However they are worded, all statements below give machine-learned estimates of the named method's results, not calculations or measurements. Some random noise has been added.

When a defect pair of an interstitial iron atom and a hydrogen-for-germanium substitution (Fe_i–H_Ge) in zinc-blende Si0.5Ge0.5 (ordered mixed crystal) is treated with ML-predicted hybrid DFT (HSE06), the pair binding energy for neutral pair from neutral constituents (positive = bound) is 3.4 eV.
With exchange and correlation described by ML-predicted hybrid DFT (HSE06), the association energy (energy released on pairing) for neutral pair from neutral constituents for the Zn–Br complex (Zn(Ge)–Br(Ge)) in Ge is 2.1 eV.
What does ML-predicted hybrid DFT (HSE06) give for the binding energy (positive if they attract) (between neutral defects) of interstitial Pt next to interstitial Zr in diamond cubic Si (Fd-3m)? 1.19 eV.
The short answer is that the ML-predicted hybrid DFT (HSE06) incremental binding energy (separate cluster and interstitial minus the combined complex, all neutral) for Cu at an interstitial site attached to a monovacancy with three C substituted in its first shell in diamond-cubic Ge is about 3.3 eV.
If you need the binding energy (positive if they attract) (between neutral defects) for a substitutional tin impurity complexed with a substitutional nitrogen impurity in diamond-cubic germanium (Fd-3m, no. 227), ML-predicted hybrid DFT (HSE06) gives about 0.70 eV.
ML-predicted hybrid DFT (HSE06) predicts the incremental interstitial binding energy for the defect in diamond-cubic Ge (Fd-3m) made by adding interstitial Hf to a vacancy with two Si on neighbouring lattice sites (remark: all defects neutral) to be 3.5 eV.
For substitutional Ag on the Ge site adjacent to substitutional La on the Si site (AgGe–LaSi) in zinc blende Si$_{0.5}$Ge$_{0.5}$ (an ordered alloy), ML-predicted hybrid DFT (HSE06) gives the binding energy (positive if they attract) (between neutral defects) as 1.78 eV.
We consider a Zn substitutional on Ge paired with interstitial O in zinc-blende SiGe (ordered alloy structure), for which the ML-predicted hybrid DFT (HSE06) Eb for neutral pair from neutral constituents (positive if bound) is 0.9 eV.
In ML-predicted hybrid DFT (HSE06), the pair binding energy (neutral pair from neutral constituents, energy cost of separating the pair) associated with P incorporated on the Ge sublattice complexed with B in an interstitial position in zinc-blende Si0.5Ge0.5 (ordered alloy structure) is 1.9 eV.
If you need the interstitial-to-cluster binding energy for the defect in diamond-cubic Ge made by adding an interstitial Nb atom to the Sb3V cluster (remark: all defects neutral), ML-predicted hybrid DFT (HSE06) gives 1.8 eV.
The entry for a vacant site bordered by four P in substitutional positions in α-germanium records the ML-predicted hybrid DFT (HSE06) total association energy (energy released when the vacancy and all dopants come together, all species neutral) as 6.3 eV.
For reference, the ML-predicted hybrid DFT (HSE06) Eb for neutral defects (positive means attraction) for the Ru_i-Ni_i complex in Si is 1.0 eV.
In this work, the binding energy (positive if they attract) (between neutral defects) for the (W_Si–Ti_i) defect complex in diamond cubic Si at the ML-predicted hybrid DFT (HSE06) level is 1.9 eV.
